Surrogate-model predictions

At the surrogate r2SCAN+rVV10 level, Pb(100) deposited on IrP$_{3}$(100) (remark: this method failed a lab check: work of separation) shows a work of separation W$_{sep}$ of 1.01 J/m².